These notes report only estimates from a machine-learned model of what the named methods would give, not calculations or measurements. Some random noise has been added.

As for substitutional zinc in the interfacial region of YH2/Si(100) (remark: an idealized interface), the interfacial dopant segregation energy with ML-estimated r2SCAN comes out at -1.5 eV.
We consider one palladium atom in an interstitial position at the interface of Ta2B on Si(111) (remark: an idealized interface), for which the ML-estimated r2SCAN dopant segregation energy (best interface site relative to the semiconductor interior, negative if the interface is preferred) is about -2.1 eV.
Q: What is the ML-estimated r2SCAN segregation energy for gold at an interstitial site at the junction of Mo2C and Si(110) (remark: an idealized interface)? A: -2.2 eV.
Turning to one gold atom in an interstitial position at the interface of K on Si(111) (remark: an idealized interface), the ML-estimated r2SCAN segregation energy (dopant energy at the best interface site minus that inside the semiconductor) amounts to about -3.42 eV.
The ML-estimated r2SCAN bulk-to-interface segregation energy for the CrGe (FeSi type)/Si(111) heterointerface hosting a single scandium interstitial (remark: an idealized interface) is -1.5 eV.
Applied to boron on the Si sublattice at the interface that Si(110) forms with Be (hcp) (remark: an idealized interface), ML-estimated r2SCAN gives the bulk-to-interface segregation energy as about -0.96 eV.
The interface segregation energy (lowest-energy interface site minus semiconductor bulk site) obtained with ML-estimated r2SCAN for one lithium atom in an interstitial position at the interface of Pt7Cu on Si(110) (remark: an idealized interface) is -0.77 eV.
If ML-estimated r2SCAN is used for an interface between Hf5Ge3 (Mn5Si3 type) and Si(111) containing an interstitial nickel atom (remark: an idealized interface), the resulting interfacial dopant segregation energy is -1.03 eV.
With the ML-estimated r2SCAN functional, the dopant segregation energy (positive if the dopant prefers the semiconductor interior to every interface site) for one sodium atom in an interstitial position at the boundary between Si(100) and a film of HfSiO4 (remark: an idealized interface; a learned potential made the glass) works out to -3.4 eV.
The bulk-to-interface transfer energy (dopant energy at the best interface site minus that in the semiconductor) obtained with ML-estimated r2SCAN for interstitial tungsten placed at the TaS2 (relaxed from COD 9007815)-on-Si(100) interface (remark: an idealized interface) is -2.1 eV.
Evaluating the bulk-to-interface segregation energy for an interstitial vanadium atom in the interfacial region of EuSi2/Si(100) (remark: an idealized interface) with ML-estimated r2SCAN gives -3.06 eV.
Note that the ML-estimated r2SCAN solute segregation energy (energy with the dopant at its preferred interface site less that with it in the semiconductor) for an extra palladium atom between lattice sites at the plane of contact between In0.8Nb0.2O1.7 and Si(100) (remark: an idealized interface; a learned potential made the glass) is -1.4 eV.
The minimum segregation energy (interface minus semiconductor interior, at the most favourable site) that ML-estimated r2SCAN assigns to cobalt at an interstitial site located at the SiGe(100)/Ti0.8B0.2O1.63N0.18 boundary (remark: an idealized interface; a learned potential made the glass) is -0.6 eV.
The ML-estimated r2SCAN prediction for the energy of segregation (dopant at the optimal interface site minus dopant in the semiconductor) of one ruthenium atom in an interstitial position at the Lu0.8Ti0.2O1.6/Si(100) interface (remark: an idealized interface; a learned potential made the glass) is -0.2 eV.
ML-estimated r2SCAN puts the segregation energy (minimum dopant energy over interface sites minus its energy within the semiconductor) for Pt3Si (cementite type) on SiGe(110) with the bismuth-on-Si substitution at the interface (remark: an idealized interface) at about -1.6 eV.
